Ta4MnGe (P4/mcc), (112) surface by ML-DFT (r2SCAN) => work function Φ 4.0 eV
tetragonal Sc-Pt compound Sc9Pt10(121) (#87) by ML-DFT (r2SCAN) => work function Φ 3.7 eV
orthorhombic palladium molybdenum boride (Pd2MoB5) (#63), (001) surface plane by ML-DFT (r2SCAN) => work function Φ 4.7 eV
cubic Cu2Se (cuprous selenide) (#225), (211) surface plane by ML-r²SCAN+rVV10 => work function Φ 4.9 eV
tetragonal Zr-In-Mo compound ZrInMo2(101) (#123) by ML-r²SCAN+rVV10 => work function Φ 4.0 eV
LaNi2GeAs (P4/nmm), (001) surface by ML-DFT (r2SCAN) => work function Φ 3.9 eV
cubic V-Zn compound VZn3(111) (#221) by ML-DFT (r2SCAN) => work function Φ 4.3 eV
orthorhombic yttrium zirconium bismuth antimonide (Y3Zr2Bi2Sb) (#63), (001) surface plane by ML-DFT (r2SCAN) => work function Φ 3.3 eV